# Neural-network predictions for known or invented materials

Formula & Space group & System & Method & Remark & Result \\
\hline
Ta3WZn8 & P3m1, No. 156 & - & ML-DFT (r2SCAN) & - & elastic constant (C12) 104 GPa \\
P4/nmm LaOF(101) on Fm-3m SrS(100), fit 2 & - & - & ML-r2SCAN+rVV10 with HSE06 band edges & - & conduction offset (film less substrate) 1.45 eV \\
MgMn4In2Ni15SnPd & P63mc, No. 186 & - & ML-DFT (r2SCAN) & - & states at the Fermi level 0.612 per eV per atom \\
NbCu6Rh & P4/mmm, No. 123 & - & ML-DFT (r2SCAN) & - & transverse sound speed 2.47 km/s \\
Ce2PdGa10 & I4/mmm, No. 139 & - & ML-DFT (r2SCAN) & - & absorption of a small sphere in water (700 to 1350 nm) 3.88 μm²/μm³ \\
PdGeS & P-31m & - & ML-DFT (r2SCAN) & - & states at Fermi level 0.072 per eV per atom \\
Bi2Se2I7 & P4/n, No. 85 & - & ML-r2SCAN+rVV10 & - & estimated least direct gap with spin-orbit coupling 1.06 eV \\
CaSc2Al3Fe4 & P-4m2, No. 115 & - & ML-DFT (r2SCAN) & - & permittivity at 633 nm (ε2) 17.9 \\
a-Ga0.68Hf0.22Sn0.1O1.66 & - & - & ML-r2SCAN+rVV10 & a learned potential made the glass & mean coordination of the cations 5.14 \\
Ca9Cd9Ge12Pd43 & P-6m2, No. 187 & - & ML-DFT (r2SCAN) & - & hydrostatic bulk modulus 118 GPa \\
Y4GeAsTe2 & P2/m, No. 10 & - & ML-r2SCAN+rVV10 & - & wavelength (dip in reflectance) 458 nm \\
NZP-type RbZr2(AsO4)3 & - & - & ML-DFT (r2SCAN) & - & refractive index 1.73 \\
MnSb2O4 & P42/mbc & at 300 K & ML-r2SCAN+U & - & heat capacity weighted anharmonic linewidth percent of frequency 2.92 \\
Ru4H3FeN12O12 & Cm, No. 8 & - & ML-r2SCAN+rVV10 shifted to the HSE06 gap & - & birefringence at 589 nm 0.52 \\
MgC10N3H9Cl2 & P-1, No. 2 & - & ML-r2SCAN+rVV10 & - & estimated least direct gap 3.11 eV \\
Sr4Bi3Al2 & C2/m, No. 12 & - & ML-DFT (r2SCAN) & - & permittivity at 633 nm (ε2) 10.8 \\
Al4Fe2CoO12 & I4mm, No. 107 & - & ML-r2SCAN+U & - & Young's modulus 282 GPa \\
Ba2MgGa2P4 & C2/m & La on Ba's site, in the growth that favours it most & ML-r2SCAN with HSE06 band edges & further charges may be stable & formation energy with Fermi level at valence band top (charge +1) 0.17 eV \\
SrFe2Co14As18 & P4mm, No. 99 & - & ML-DFT (r2SCAN) & probably metallic, and in good metals electrons carry most of the heat & minimum lattice thermal conductivity 0.99 W/(m K) \\
Zn30SbPt12Au2 & P-3m1, No. 164 & - & ML-DFT (r2SCAN) & - & resistivity times mean free path along worst axis 22.1 ×10⁻¹⁶ Ω m² \\
Ca2Pd3Sn2 & R3m, No. 160 & - & ML-DFT (r2SCAN) & - & reflectance (650 nm) 55.0 % \\
Zr2ScNb15Te3Pd18 & P4/mmm, No. 123 & - & ML-DFT (r2SCAN) & - & interband ε2 (1 eV) 43.7 \\
NbO(NO4) & P4/n, No. 85 & - & ML-DFT (r2SCAN) & - & vibrational free energy (298 K) 70 meV/atom \\
Ba5Sr2La8Se5 & C2/m & - & ML-r2SCAN+rVV10 & - & elastic constant (C12) 14 GPa \\
Mn16Ag8As7PO48 & R3, No. 146 & - & ML-r2SCAN+U & - & hole mass (along c) 7.3 m_e \\
Bi2NB10 & Pbam, No. 55 & - & ML-DFT (r2SCAN) & - & interband ε2 (1 eV) 9.6 \\
KH2PO3S & Cm, No. 8 & - & ML-DFT (r2SCAN) & - & largest longitudinal g 211 mV m/N \\
AuIrS2 & C2/c, No. 15 & - & ML-DFT (r2SCAN) & - & cohesive energy 4.48 eV/atom \\
Y2PtAl10 & I4/mmm, No. 139 & - & ML-DFT (r2SCAN) & - & wavelength (dip in reflectance) 477 nm \\
Hg3Mo2O9 & Pnma, No. 62 & - & ML-DFT (r2SCAN) & - & Debye temperature of the mean phonon frequency 628 K \\
Ti4Ni2Mg & R-3m & - & ML-DFT (r2SCAN) & - & magnon bandwidth 307 meV \\
CePtBi & F-43m & - & ML-r2SCAN+rVV10 & - & vibrational free energy (1000 K) -529 meV/atom \\